Output of a DFT surrogate for real and hypothetical materials (not calculations):

We ran ML-DFT-r2SCAN on La2NiMg2 in C2/m and found that its L* value is 80.9.
When Hf3O3N2 in No. 36 (at 300 K) is calculated with ML-DFT-r2SCAN, the frequency at 50% cumulative lattice thermal conductivity is 54.8 cm-1.
When Sr4ZnGa3Ag2 in P31m is calculated with ML-DFT-r2SCAN, the atomisation energy per atom is 2.64 eV per atom.
When ScB12C2 in No. 74 is calculated with ML-DFT-r2SCAN, the lowest bulk plasmon energy is 9.4 eV.
We ran ML-DFT-r2SCAN on Li3Ca(CO3)2Br in No. 12 and found that its ZPVE is 94 meV/atom.
When LaIn3O6 in No. 11 is calculated with ML-DFT-HSE06, the predicted minimum direct energy gap is 3.31 eV.
We ran ML-r2SCAN+U on PdCrGeO6 in No. 102 and found that its lateral contraction ratio ν is 0.310.
When Cs4Si3Ge in No. 215 is calculated with ML-DFT-r2SCAN, the atomisation energy per atom is 2.72 eV per atom.
When the (01-12) surface of MgMo6S8 in R-3 is calculated with ML-DFT-r2SCAN, the scalar surface stress ½ Tr f (positive if tensile) is 0.19 N/m.
We ran ML-r2SCAN+rVV10 on Cu2ZnSnTe2Se2 in No. 5 (at 300 K) and found that its Wigner coherence term as a percentage of total κ_L is 1.5.
When ErAu on 6H-SiC(000-1) is calculated with ML-r2SCAN with HSE06 band edges (remark: this method failed a lab check; 4f levels left out), the p-type Schottky barrier is 1.13 eV.
We ran ML-DFT-r2SCAN on Rb2LiVO4 in No. 36 and found that its average volume per atom is 17.2 Å3/atom.
When NiPd6Zn2 in No. 164 is calculated with ML-DFT-r2SCAN, the σ_abs/V for a small spherical nanoparticle in water at λ = 400–700 nm is 18.6 μm²/μm³.
When MgNiGeO4 in No. 74 is calculated with ML-r2SCAN+U, the ΔE to next CB (same spin) is 1.24 eV.
When TlCuHfS3 in No. 63 is calculated with ML-DFT-r2SCAN, the effective mass of electrons along the crystallographic c axis is 1.90 mₑ.
We ran ML-r2SCAN+rVV10 shifted to the HSE06 gap on Ag2WP2S6 in No. 15 and found that its ν_d is 8.6.